Surrogate-model predictions

C substituting for O next to Sn replacing an Al atom in alpha-Al2O3 (R-3c) was studied in ML-estimated HSE06, where its binding energy (positive if they attract) (C_O(-2) + Sn_Al(-1) → C_O–Sn_Al(-3)) equals 0.07 eV. A nearest-neighbor pair of substitutional Y on the Ge sublattice and As substituting for Ge in α-quartz GeO2 (P3121) was studied in surrogate HSE06, where its binding energy (positive if they attract) (Fermi level at the host's own trapped hole's level) equals -0.37 eV. Cl on N's site next to S on N's site in hexagonal GaN was studied in surrogate HSE06, where its complex binding energy, Cl_N(+2) + S_N(+1) → Cl_N–S_N(+3) equals -0.86 eV. Within ML-HSE06, Mg occupying one Zn site directly beside the Zn_i defect in zinc-blende ZnTe (remark: shallow levels aren't counted) is found to have a +2/0 ionization level above the VBM of 1.33 eV. C at a site normally held by O directly beside a single Zn interstitial in wurtzite ZnO was studied in surrogate HSE06 (remark: shallow levels aren't counted), where its depth of the +1/0 level below the CBM equals 0.13 eV. Interstitial H and Fe occupying one B site side by side in cubic BN was studied in ML-estimated HSE06, where its binding energy (positive if they attract) (Fermi level at the valence band's top) equals 0.19 eV. Within estimated HSE06, one As atom in place of a host C atom with an extra K atom between lattice sites as its nearest neighbour in diamond (remark: shallow levels aren't counted) is found to have a depth of the 0/-1 level below the CBM of 0.22 eV. Within ML-HSE06, As on O's site next to P on Mg's site in MgO (Fm-3m) (remark: shallow levels aren't counted) is found to have a +4/+3 thermodynamic level below the CBM of 5.7 eV. Nb in interstitial configuration in the +3 charge state in ZrSiO4 (I41/amd) (zircon-type) was studied in estimated HSE06, where its hopping barrier for long-range diffusion equals 0.52 eV. The -2 state of Si-site N with an adjacent Si vacancy in SiC (3C) was studied in estimated r2SCAN, where its migration enthalpy equals 5.34 eV. Within ML-predicted HSE06, Fe substituting for Zn and a single Zn vacancy side by side in InGaZnO4 (P2/m) (an ordered alloy) is found to have a complex binding energy, Fe_Zn(+1) + v_Zn(+1) → Fe_Zn–v_Zn(+2) of -0.05 eV. The 1NN complex of one Cu atom in an interstitial position with a single Ti atom replacing Zr in baddeleyite (ZrO2) was studied in ML-HSE06, where its pair binding energy for a Fermi level at the host's own trapped hole's level equals 0.25 eV. Within estimated HSE06, F on O's site next to Li on Hf's site in baddeleyite-type HfO2 is found to have a binding energy (positive if they attract) (between neutral defects) of 5.34 eV. Within ML-estimated HSE06, a N atom occupying an O site paired with W substituting for Ga in β-Ga2O3 is found to have a binding energy of the neutral pair of 1.9 eV. Within surrogate HSE06, a complex of C on the Si site and Ca in place of one Si atom in α-quartz SiO2 (remark: shallow levels aren't counted) is found to have a transition level above valence band (+1/0) of 1.32 eV. Within ML-estimated r2SCAN, the +5 state of diffusing Sb interstitials in rhombohedral LaAlO3 is found to have a migration barrier of 2.82 eV.